# Estimates from a network trained on simulations for materials that may not exist

formula; space group; functional; elastic constant (C13) [GPa]
AlLuY2As4O16; C2/m, monoclinic; ML-r²SCAN; 83
La2O3(SeO4); P1; ML-r²SCAN; 52
Na3NbO4 (sodium orthoniobate); P42/n, tetragonal; ML-r²SCAN; 38
Al5Se; P4/mmm, tetragonal; ML-r²SCAN; 50